Surrogate-model predictions

| Compound | Theory | Remark | Interfacial work of separation [J/m2] |
|---|---|---|---|
| CaO(100)/LaYO3(100) | ML-r2SCAN+rVV10 | - | 1.21 |
| Fm-3m TiC(100) on Ibam Ba2ZnAs2(010) | ML-r2SCAN+rVV10 | this method failed a lab check: work of separation | 0.69 |
| CaF2(110)/YCrO3(001) | ML-r2SCAN+rVV10 | - | 1.35 |
| Sn(110)/Nb(100) | ML-r2SCAN+rVV10 | - | 3.25 |
| In(101)/BP(111)A | ML-r2SCAN+rVV10 | this method failed a lab check: work of separation | 1.53 |
| WB2(0001)/hexagonal Si3N4(10-10) | ML-r2SCAN+rVV10 | this method failed a lab check: work of separation | 3.84 |
| Pm-3m TbZn(111) on I4/mmm NbPd3(101) | ML-r2SCAN+rVV10 | - | 3.84 |
| Y2O3(110)/Lu2WO6(001) | ML-r2SCAN+rVV10 | - | 2.67 |